Please note that all values here are machine-learned estimates of the indicated method's results, not actual calculations or measurements. Some random noise has been added.

Estimated HSE06 puts the neutral-pair binding energy (positive when the pair is more stable than its separate neutral parts) for one B atom in an interstitial position and the Ru-on-Ge substitution side by side in germanium at 2.3 eV.
At the estimated HSE06 level, the binding energy of the added interstitial for an interstitial Mo atom held at a single SnV defect in silicon (remark: all defects neutral) is 2.5 eV.
For SiGe, ordered as zinc blende (the real alloy is random) with the Sc_Si substitutional defect sitting right next to a single Ga atom replacing Si, we find the estimated HSE06 neutral-pair binding energy (positive when the pair is more stable than its separate neutral parts) to be 0.3 eV.
Property: pairing energy (isolated neutral defects minus neutral pair, positive if bound); system: a defect pair in germanium with substitutional Ta on the Ge site next to Re on the Ge sublattice; estimated HSE06 value: 2.1 eV.
The estimated HSE06 value of the attachment energy (one extra neutral interstitial joining a neutral cluster, positive if bound) for the P4V complex in Ge after capturing interstitial Zn is 3.7 eV.
The predicted interstitial-to-cluster binding energy for the defect in Ge made by adding interstitial Li to a vacant site bordered by two Sb in substitutional positions (remark: all defects neutral), using estimated HSE06, is 1.5 eV.
Evaluating the pairing energy (isolated neutral defects minus neutral pair, positive if bound) for the 1NN complex of the Hf-on-Si substitution with Zn substituting for Si in SiGe (F-43m) with estimated HSE06 gives 0.1 eV.
For Ba at a site normally held by Ge and Sn substituting for Ge in adjacent positions in the germanium lattice, the estimated HSE06 neutral binding energy (referenced to the two isolated neutral defects, positive if pairing is favoured) is 0.0 eV.
Estimated HSE06 puts the binding energy for one Na atom in place of a host Si atom and substitutional C on neighbouring sites in silicon (remark: all defects neutral) at 1.20 eV.
Here the pair binding energy (neutral charge states, negative if unbound) for Mn on the Si sublattice immediately neighbouring Sb substituting for Ge in SiGe, ordered as zinc blende (the real alloy is random) is given by estimated HSE06 as 1.7 eV.
The predicted cluster binding energy (isolated neutral vacancy and dopants minus the neutral cluster) for a single N2Sb2V defect in Si, using estimated HSE06, is 7.8 eV.
Going by estimated HSE06, the neutral-state binding energy for Ca on the Si sublattice next to the O_i defect in SiGe, ordered as zinc blende (the real alloy is random) should be 1.39 eV.
Turning to the vacancy-dopant cluster Zn2P2V in silicon (remark: all defects neutral), the estimated HSE06 cumulative binding energy amounts to 7.2 eV.
Turning to one Zr atom in place of a host Ge atom directly beside an interstitial B atom in SiGe, ordered as zinc blende (the real alloy is random), the estimated HSE06 pair dissociation energy (energy needed to split the neutral pair into isolated neutral defects) amounts to 1.66 eV.
For Ta at an interstitial site as a nearest neighbour of an extra N atom between lattice sites in germanium, we find the estimated HSE06 pair dissociation energy (energy needed to split the neutral pair into isolated neutral defects) to be 2.5 eV.
For a system consisting of a single PZn3V defect in silicon, the estimated HSE06 total complex binding energy (summed formation energies of the neutral constituents minus that of the neutral cluster) is 7.05 eV.
In estimated HSE06, the neutral-pair binding energy (positive when the pair is more stable than its separate neutral parts) associated with an interstitial Ti atom in the first coordination shell of an interstitial Nb atom in Si is 0.8 eV.
